Calculated results with some random noise added

monoclinic hafnium oxide, defect pair of Si replacing Hf and N replacing O (Si$_\text{Hf}$–N$_\text{O}$)
functional: approximate HSE06
remark: N_O–Si_Hf(+5) can rearrange into a lower defect
pair binding energy for N$_\text{O}^{+4}$ + Si$_\text{Hf}^{+1}$ → (N$_\text{O}$–Si$_\text{Hf}$)$^{+5}$ (isolated defects minus complex): 2.04 eV